formula & theory & remark & interfacial work of separation [J m-2] \\
\hline
film of NaInSe$_2$ (10-14) [R-3m] on Pd$_4$S (001) [P-42$_1$c] & ML-r²SCAN+rVV10 & this method failed a lab check & 1.87 \\
film of BaAl$_2$O$_4$ (0001) [P6$_3$22] on SiC$_2$N$_4$ (111) [Pn-3m] & ML-r²SCAN+rVV10 & this method failed a lab check & 1.59 \\
film of CoSn (10-10) [P6/mmm] on ZrO$_2$ (100) [P4$_2$/nmc], lattice match 3 & ML-r²SCAN+rVV10 & this method failed a lab check & 1.34 \\
film of Ba$_2$ZrO$_4$ (001) [I4/mmm] on Co$_2$MnSn (110) [Fm-3m] & ML-r²SCAN+rVV10 & this method failed a lab check & 0.85 \\
Pm-3m YZn(100) on Pmmn Cu3Al(001) & ML-r²SCAN+rVV10 & this method failed a lab check & 2.92 \\
film of V$_3$B$_4$ (001) [Immm] on InP (110) [F-43m] & ML-r²SCAN+rVV10 & this method failed a lab check & 2.87 \\
film of Ir (111) [Fm-3m] on Er$_2$O$_2$Se (0001) [P-3m1], lattice match 3 & ML-r²SCAN+rVV10 & this method failed a lab check & 1.52 \\
film of Pt (100) [Fm-3m] on ZrSi (010) [Cmcm], lattice match 3 & ML-r²SCAN+rVV10 & this method failed a lab check & 5.32 \\
film of Ag$_2$ZnSnS$_4$ (103) [I-42m] on AgAlS$_2$ (103) [I-42d] & ML-r²SCAN+rVV10 & this method failed a lab check & 1.42 \\
Pm-3m ScAl3(100) on P-3m1 BaMg2Sb2(10-11) & ML-r²SCAN+rVV10 & this method failed a lab check & 0.94 \\
film of AuSn (10-10) [P6$_3$/mmc] on GaAs (110) [F-43m] & ML-r²SCAN+rVV10 & this method failed a lab check & 0.84 \\
film of Ge$_2$As$_2$Te$_5$ (0001) [P-3m1] on BaSiO$_3$ (001) [P2$_1$2$_1$2$_1$] & ML-r²SCAN+rVV10 & this method failed a lab check & 0.29 \\
film of K$_2$PdCl$_4$ (001) [P4/mmm] on ZrS$_3$ (001) [P2$_1$/m] & ML-r²SCAN+rVV10 & this method failed a lab check & 0.16 \\
R-3m Sb(0001) on P21/m Bi2In4S9(001) & ML-r²SCAN+rVV10 & this method failed a lab check & 0.37 \\
P4/mmm MnPt(001) on Fd-3m ZnGa2O4(100) & ML-r²SCAN+rVV10 & this method failed a lab check & 2.68 \\
film of MgS (100) [Fm-3m] on PdSe (001) [P4$_2$/mbc] & ML-r²SCAN+rVV10 & this method failed a lab check & 0.67 \\
Pnma SrY2O4(001) on C2/m As2Te3(201) & ML-r²SCAN+rVV10 & this method failed a lab check & 0.37 \\
film of ZrO$_2$ (11-1) [P2$_1$/c] on BaMg$_2$Sb$_2$ (10-11) [P-3m1], lattice match 2 & ML-r²SCAN+rVV10 & this method failed a lab check & 0.71 \\
film of W (100) [Pm-3n] on Cu$_2$GeSe$_3$ (010) [Cc] & ML-r²SCAN+rVV10 & this method failed a lab check & 3.11 \\
R3m InSe(0001) on Fm-3m CaO(100), fit 2 & ML-r²SCAN+rVV10 & this method failed a lab check & 0.31 \\
film of Sc$_4$C$_3$ (100) [I-43d] on BaTiO$_3$ (100) [Amm2] & ML-r²SCAN+rVV10 & this method failed a lab check & 2.78 \\
film of RbGeI$_3$ (110) [Pm-3m] on Co$_2$Al$_9$ (001) [P2$_1$/c] & ML-r²SCAN+rVV10 & this method failed a lab check & 0.87 \\
P2/c YTaO4(001) on I-42d CuGaS2(101) & ML-r²SCAN+rVV10 & this method failed a lab check & 0.67 \\
film of Er (0001) [P6$_3$/mmc] on CaF$_2$ (111) [Fm-3m] & ML-r²SCAN+rVV10 & this method failed a lab check & 0.82 \\